# Output of a DFT surrogate (not calculations)

When Nb5Zr4C4N5 (P-3m1, trigonal) is calculated with ML-r2SCAN, the phonon-limited resistivity at 300 K is 51 μΩ cm.